Machine-learning estimates, not calculations

Formula; Method; Remark; W_sep [J m-2]
In(001)/TaC(100) junction; ML-predicted r2SCAN+rVV10; -; 1.13
F-43m GaN(110) on F-43m ZnS(110); ML-predicted r2SCAN+rVV10; -; 0.87
TaB2(0001)/Pd7Se4(110) junction; ML-predicted r2SCAN+rVV10; -; 3.91
LaRh(001)/BaO2(001) junction; ML-predicted r2SCAN+rVV10; this method failed a lab check: work of separation; 2.41
Hf2S(0001)/NiSi(111) junction; ML-predicted r2SCAN+rVV10; -; 4.74
Pt3Sn(111) deposited on C-terminated tungsten carbide-structured WC(0001); ML-predicted r2SCAN+rVV10; this method has passed no lab check, and failed one on pairs that react; 4.14
FeNi(001)/Nb3Au(100) junction; ML-predicted r2SCAN+rVV10; -; 4.31
Pm-3m HoMg(100) on P4/mmm TaRu(110); ML-predicted r2SCAN+rVV10; -; 3.28
InBr(010)/MgF2(100) junction; ML-predicted r2SCAN+rVV10; -; 0.22
P6/mmm BaAg5(11-21) on Pm-3m Ni3Si(100); ML-predicted r2SCAN+rVV10; -; 2.69
Pm-3n Cr3Si(100) on C2/m TiO(20-1); ML-predicted r2SCAN+rVV10; -; 3.03
SrGeO3(11-1)/LiCl(100) junction; ML-predicted r2SCAN+rVV10; -; 0.49